A fitted model's guesses for possibly hypothetical materials (not simulated directly).

an ML model of a dielectric-dependent hybrid + spin-orbit coupling predicts that BiScO3/NaTaO3 on SrTiO3(001) (remark: this method failed a lab check) has a hole barrier from BiScO3 into NaTaO3 of 1.16 eV.